Machine-learning estimates, not calculations

film of Co2FeGa(100) on RhSi(100) by ML-predicted r²SCAN+rVV10 -> work of separation 3.6 J/m²
CuZn(110) on OsB2(110) by ML-predicted r²SCAN+rVV10 (remark: this method has passed no lab check, and failed one on pairs that react) -> work of separation 3 J/m²
Sr(111) on NiSi(011) (MnP structure) by ML-predicted r²SCAN+rVV10 (remark: this method has passed no lab check, and failed one on pairs that react) -> work of separation 2.2 J/m²
Pmmn Ag3Sn(100) on C2/m Ni3Sn4(100) by ML-predicted r²SCAN+rVV10 -> work of separation 2.1 J/m²